Machine-learning estimates, not calculations

monoclinic hafnia (P2_1/c, monoclinic), Be_i-In_Hf by estimated HSE (remark: shallow levels aren't counted) => triple acceptor level (2-/3-) above Ev 5.63 eV
ordered Hf0.5Zr0.5O2 (Pc, monoclinic), Y_Zr-Be_Hf, compositionally ordered alloy by ML-predicted HSE (remark: shallow levels aren't counted) => donor level (+/0) above Ev 0.81 eV
bixbyite scandia, Y_Sc-As_Sc by surrogate HSE (remark: shallow levels aren't counted) => transition level (0/2-) above Ev 4.49 eV
θ-aluminum oxide, Na_Al-Fe_Al by estimated HSE (remark: shallow levels aren't counted) => donor level (+/0) above Ev 0.63 eV